# A fitted model's guesses for materials that may not exist (not first-principles results)

With ML-r2SCAN+rVV10, we obtain for a Pr₅Sb₂O₁₀Cl(201) slab in P2₁3, No. 198 (remark: 4f levels left out) a VBM depth below vacuum of 4.89 eV.

With ML-r2SCAN meta-GGA, we obtain for an In₆UO₁₂(101̄4) slab in R3̄, No. 148 a VBM depth below vacuum of 6.52 eV.

With ML-r2SCAN meta-GGA, we obtain for a Pb₄MgTi₂WO₁₂(010) slab in Pmm2, No. 25 a VBM depth below vacuum of 5.96 eV.

Calculations on a SrZr(PO₄)₂(11̄2) slab in P1̄, No. 2 with ML-r2SCAN+rVV10 yield a VBM depth below vacuum of 7.46 eV.